Within ML-DFT (PBEsol), the Y₅ZrSc₅N₆(0 1 0) surface [Pmn2₁] is found to have an E_surf of 1.25 J m-2.
Within ML-r2SCAN+rVV10, two-layer CuS₂Br (remark: this method failed a lab check) is found to have an ideal work of separation of 0.271 J m-2.
Within ML-DFT (r2SCAN), MgPd₆In [Cmmm] is found to have an estimated band gap Eg of 0.00 eV.
Within ML-r2SCAN with HSE06 band edges, VSb2 on diamond(001) (remark: this method failed a lab check) is found to have an n-SBH of 4.06 eV.
the tetragonal WSi₂(101)/trigonal SiO₂(101̄1) interface, coincidence cell 2 was studied in ML-r2SCAN+rVV10 (remark: this method failed a lab check), where its work of separation W_sep equals 2.19 J m-2.
Within ML-r2SCAN+rVV10, Sn(OH)Br [Pm] is found to have a ΔHf of -1.08 eV/atom.
Within ML-r2SCAN+rVV10, La₆CdGa₅ [P2/m] is found to have a ΔHf of -0.57 eV/atom.
Within ML-DFT (r2SCAN), AgRh₈ [I4/mmm] is found to have an ωp of 5.26 eV.
Within ML-r2SCAN+rVV10, 1L-MoSSe (S side down) contacted by TiN(110) is found to have an ideal work of separation (unrelaxed) of 1.40 J m-2.
tetragonal Cu₂WS₄(001) contacted by cubic Ni₃Ge(100) was studied in ML-r2SCAN+rVV10 with HSE06 band edges (remark: this method failed a lab check), where its n-SBH equals 0.80 eV.
Within ML-DFT (r2SCAN), TaZnLuO5 [P21/c] is found to have a r2SCAN-BTE orientationally averaged lattice thermal conductivity at room temperature in the isotopically pure limit of 4.9 W m⁻¹ K⁻¹.
the Ca₅YGa₆(0 1 0) surface [Immm] was studied in ML-DFT (r2SCAN), where its work function Φ equals 3.18 eV.
Sr₃V₂WF₁₅ [R3̄c] was studied in ML-r2SCAN+U, where its ΔHf equals -3.54 eV/atom.
Within ML-DFT (r2SCAN), MnPd₆Zr₅ [Cmmm] is found to have an ωp of 3.70 eV.
A neutral missing Zn atom (VZn) in AgZn₂AlTe₄ [I4̄2m] (Zn-rich) was studied in ML-r2SCAN+rVV10, where its defect formation energy equals 2.27 eV.
Within ML-r2SCAN+rVV10, Nb₆₆S₃₄ glass (remark: a learned potential made the glass) is found to have a Young's modulus (Y) of 143 GPa.